compound	symmetry	case	theory	total energy change on exchanging the positions of two nearby atoms [eV]
cubic zirconium pyrovanadate	Pa-3, cubic	Zr–V antisite pair, charge: 0	ML-r2SCAN	2.76
HfMoO4	P21	Hf and Mo on each other's sites, charge: 0	ML-r2SCAN	0.23
ZrTi2Nb	P6/mmm	Nb and Ti on each other's sites, charge: 0	ML-r2SCAN	0.21
GaW4Se8	F-43m	Ga and W on each other's sites, charge: 0	ML-r2SCAN	3.17
Ti3Ge	I4/mmm, tetragonal	Ge–Ti antisite pair, charge: 0	ML-r2SCAN	1.46
CaGe2P2	P42mc, tetragonal	Ca–Ge antisite pair, charge: 0	ML-r2SCAN	2.60
ZnCaBaAs2	Cmc21, orthorhombic	Ca–As antisite pair, charge: 0	ML-r²SCAN+rVV10	4.74
Mg2CoSn2	C2/m	Sn and Co on each other's sites, charge: 0	ML-r2SCAN	1.41
CuC5	R-3m, rhombohedral	Cu–C antisite pair, charge: 0	ML-r2SCAN	3.78
In2S	Cmcm	In and S on each other's sites, charge: 0	ML-r²SCAN+rVV10	1.02
BaZn2Si2O7	Cmcm	Si and Zn on each other's sites, charge: 0	ML-r2SCAN	2.36
Hf2Ir3Al9	Cmcm	Al and Ir on each other's sites, charge: 0	ML-r2SCAN	2.01